formula	symmetry	method	elastic constant (C33) [GPa]
Ca2CuPd	#123	ML-DFT (r2SCAN)	78